ML-r2SCAN shifted to the HSE06 gap predicts that Li2LaIrH8 (P-3) has a n_⊥c (λ = 589 nm) of 2.33.

ML-r2SCAN+rVV10 shifted to the HSE06 gap predicts that BaBi6PtI12 (R-3) has a n_⊥c (λ = 589 nm) of 3.39.

ML-r2SCAN shifted to the HSE06 gap gives IrV(PO₄)₃ (R3c, #161) a n_⊥c (λ = 589 nm) of 2.38.

ML-r2SCAN shifted to the HSE06 gap predicts that CsV3O6(SeO3)2 (P63) has a n_⊥c (λ = 589 nm) of 2.20.

ML-r2SCAN+rVV10 shifted to the HSE06 gap predicts that Li2CuBr4 (I-42m) has a n_⊥c (λ = 589 nm) of 1.99.

ML-r2SCAN+U shifted to the HSE06 gap gives Ba₃NiI₂O₉ (P6₃/mmc, #194) a n_⊥c (λ = 589 nm) of 2.14.

ML-r2SCAN shifted to the HSE06 gap predicts that ScGaO₃ (P4/mbm, #127) has a n_⊥c (λ = 589 nm) of 2.00.

ML-r2SCAN shifted to the HSE06 gap gives MgPdO₃ (R3c, #161) a n_⊥c (λ = 589 nm) of 3.68.

ML-r2SCAN+rVV10 shifted to the HSE06 gap predicts that P₄N₄Cl₈ (P4₂/n, #86) has a n_⊥c (λ = 589 nm) of 1.81.

ML-r2SCAN+rVV10 shifted to the HSE06 gap gives ordered Mg₀.₄Hg₀.₆Se (I4̄m2, #119) a n_⊥c (λ = 589 nm) of 2.80.

ML-r2SCAN+rVV10 shifted to the HSE06 gap predicts that DyTlTe₂ (R3̄m, #166) has a n_⊥c (λ = 589 nm) of 3.45.

ML-r2SCAN+U+rVV10 shifted to the HSE06 gap predicts that MgMnBr₄ (R3̄m, #166) has a n_⊥c (λ = 589 nm) of 1.94.

ML-r2SCAN+rVV10 shifted to the HSE06 gap predicts that NaZnSbS₄ (I4̄, #82) has a n_⊥c (λ = 589 nm) of 2.36.

ML-r2SCAN+rVV10 shifted to the HSE06 gap predicts that AgBiP₂Se₆ (R3̄, #148) has a n_⊥c (λ = 589 nm) of 3.91.

ML-r2SCAN+U+rVV10 shifted to the HSE06 gap gives Ti₃TeCl₇ (P3m1, #156) a n_⊥c (λ = 589 nm) of 2.39.

ML-r2SCAN shifted to the HSE06 gap predicts that NaPN2 (R-3m) has a n_⊥c (λ = 589 nm) of 1.95.

ML-r2SCAN+rVV10 shifted to the HSE06 gap gives Ag₃TeS₃Cl (R3m, #160) a n_⊥c (λ = 589 nm) of 2.86.

ML-r2SCAN shifted to the HSE06 gap predicts that CsK₂AmV₂O₈ (P3̄m1, #164) has a n_⊥c (λ = 589 nm) of 1.84.

ML-r2SCAN+rVV10 shifted to the HSE06 gap gives barium hydroxide iodide (P6₃mc, #186) a n_⊥c (λ = 589 nm) of 1.86.

ML-r2SCAN shifted to the HSE06 gap predicts that neodymium gallate (P4/mbm, #127) has a n_⊥c (λ = 589 nm) of 2.10.

ML-r2SCAN+U+rVV10 shifted to the HSE06 gap predicts that Mg3MnI8 (R-3m) has a n_⊥c (λ = 589 nm) of 2.14.

ML-r2SCAN+rVV10 shifted to the HSE06 gap gives GdInTe₂ (R3̄m, #166) a n_⊥c (λ = 589 nm) of 3.95.

ML-r2SCAN shifted to the HSE06 gap gives CsBTeO₆ (P312, #149) a n_⊥c (λ = 589 nm) of 1.69.

ML-r2SCAN shifted to the HSE06 gap gives Bi₂O₂(SiN₂) (P6₃/mmc, #194) a n_⊥c (λ = 589 nm) of 2.77.